# Surrogate-model predictions for materials that may not exist

Compound, Symmetry, Case, Method, Ionisation energy [eV]
(0001) Pb4MgSe5 surface, "R-3m, #166", from the bulk band edges, ML-r2SCAN+rVV10, 4.44